# Predictions of a model fitted to DFT for known or invented materials (not calculations)

ML-r2SCAN gives Y₆B₃O in Cmc2₁, No. 36 a C11 of 133 GPa.
ML-r2SCAN predicts that LaMgAu₂Si₂ in P3̄m1, No. 164 has a C11 of 194 GPa.
ML-r2SCAN gives ZnMnSeO₆ in P3̄1c, No. 163 a C11 of 362 GPa.
ML-r2SCAN+rVV10 predicts that Li₈Ga₂As₂S₃ in P3̄m1, No. 164 has a C11 of 105 GPa.
ML-r2SCAN+U predicts that CaNiRhTe₄ in Imma, No. 74 has a C11 of 75 GPa.
ML-r2SCAN predicts that Zr₅Ru₄Pd in P4/mmm, No. 123 has a C11 of 311 GPa.
ML-r2SCAN predicts that Hf₃AlPd₁₂ in P4/nmm, No. 129 has a C11 of 272 GPa.
ML-r2SCAN predicts that SrIrZnSn₂ in P4/nmm, No. 129 has a C11 of 115 GPa.
ML-r2SCAN predicts that Ba4Ga3Cu8Ag3Ge2 in P-4m2 has a C11 of 100 GPa.
ML-r2SCAN+rVV10 and r2SCAN gives Li2CdSnSe2S2 in P1 a C11 of 57 GPa.
ML-r2SCAN gives SrLaPd₂Al₄ in Amm2, No. 38 a C11 of 120 GPa.
ML-r2SCAN gives Ca4Ru6O18Br in I23 a C11 of 183 GPa.
ML-r2SCAN+rVV10 gives Li₂SnTeO₆ in Pnn2, No. 34 a C11 of 213 GPa.
ML-r2SCAN+U gives CoCa₂Ti₃(PO₄)₆ in R3, No. 146 a C11 of 179 GPa.
ML-r2SCAN gives Sr₂Mg₄CuAl in Amm2, No. 38 a C11 of 53 GPa.
ML-r2SCAN gives PdAl3 in P21/m a C11 of 169 GPa.
ML-r2SCAN predicts that HfGeCoGa in C2, No. 5 has a C11 of 253 GPa.
ML-r2SCAN predicts that CaMg₂Pd₂ in I4/mmm, No. 139 has a C11 of 89 GPa.
ML-r2SCAN predicts that Ba₂PdPt₃In₄ in P4̄m2, No. 115 has a C11 of 104 GPa.
ML-r2SCAN+U predicts that Sr₂HfGaO₅ in Ima2, No. 46 has a C11 of 213 GPa.
ML-r2SCAN gives CoRu₃ in P6₃/mmc, No. 194 a C11 of 527 GPa.
ML-r2SCAN predicts that HgRu₃Si₂ in P6/mmm, No. 191 has a C11 of 303 GPa.
ML-r2SCAN+rVV10 gives ordered Mg₀.₅Cd₀.₅SnP₂ in I4̄, No. 82 a C11 of 92 GPa.
ML-r2SCAN gives AlRu₃ in P6₃/mmc, No. 194 a C11 of 375 GPa.
ML-r2SCAN predicts that MgLa₂Al₂ in P4/mbm, No. 127 has a C11 of 70 GPa.
ML-r2SCAN+rVV10 gives CaNi₄Sb₁₂ in Im3̄, No. 204 a C11 of 141 GPa.
ML-r2SCAN gives Hf₃PtRu₄ in Pmmm, No. 47 a C11 of 364 GPa.
ML-r2SCAN gives YThFe₈Sn₆Ge₆ in R3m, No. 160 a C11 of 160 GPa.
ML-r2SCAN+rVV10 gives TlIn₅Te₂Se₄S₂ in P4₃, No. 78 a C11 of 44 GPa.
ML-r2SCAN predicts that Ca₂Zn₅Al₃ in Ibam, No. 72 has a C11 of 107 GPa.
ML-r2SCAN predicts that Hf₃Sc₈Ga₈Ge in P4₂/mcm, No. 132 has a C11 of 177 GPa.
ML-r2SCAN predicts that YbPd₂Si in Pnma, No. 62 has a C11 of 173 GPa.